Task: estimate the ML-DFT-r2SCAN result for RuS₂ (I4/m).
Answer: density 5.55 g/cm3

Task: estimate the ML-DFT-r2SCAN result for O₆SnSr₂Zr (Fm3̄m).
Answer: density 5.78 g/cm3

Q: What does ML-DFT-HSE06 give for Fe₇Mn₆NiO₁₄ (R3̄)?
A: The density is 5.67 g/cm3.

Task: estimate the ML-DFT-r2SCAN result for HfV2Mn4As4 (Pm).
Answer: density 7.54 g/cm3